Estimates, from a fitted model

Columns: ML-estimated formation enthalpy [eV/atom]; ML-estimated Debye temperature Θ_D [K]; ML-estimated total thermal conductivity [W/m·K]; ML-estimated tensile modulus [gigapascals]; ML-estimated highest Raman-active frequency [cm⁻¹]
TaZn2HO5, -2.18 362 2.8 120 1930
KNO4, -0.78 245 1.5 20.2 1443
NbAg3, 0.17 252 41 123 193
VCuO4Cl, -1.51 333 2.1 62 983
AlTa3, -0.16 240 12 171 332
Ni4Sb3, -0.28 308 21 136 269
CsSeBr, -1.26 113 0.43 14.3 243
WCd3C3, 0.40 313 12 169 892
B4.222C0.94N0.06, -0.15 1406 80 435 1555
Eu3ClO4, -3.31 315 3.8 121 471
InSbF6, -2.40 195 1.2 27.7 601
BiCo2In, 0.04 244 10 127 245
O9Rb2Sn4, -1.98 386 3.9 134 800
Pt3Ba2O6, -1.59 247 2.8 88 655
W3Al (Pm-3n, cubic), -0.09 429 33 380 364
NaTe2Y, -1.52 206 2.0 47.9 171